Surrogate-model predictions

crystal; case; functional; remark; result
Hf0.5Zr0.5O2 in hafnia's polar orthorhombic form, with Hf and Zr in alternate (001) planes; zinc in place of one hafnium atom beside beryllium substituting for zirconium; ML-HSE06; shallow levels aren't counted; transition level above valence band (-1/-2) 1.47 eV
m-HfO2; interstitial vanadium complexed with carbon replacing oxygen; ML-estimated HSE06; shallow levels aren't counted; (+/0) thermodynamic transition level above the valence band edge 3.38 eV
corundum (Al2O3); P occupying one Al site next to F at an interstitial site; surrogate HSE06; shallow levels aren't counted; -1/-3 charge-state transition energy above the VBM 6.51 eV